Learned estimates of DFT results for real and hypothetical materials:

According to ML-r²SCAN, the (111) surface of V3Ru (space group Pmma) has a WF of 4.05 eV. At the ML-r²SCAN level, the (100) face of Sn3NiY (space group Cmmm) shows a WF of 4.20 eV.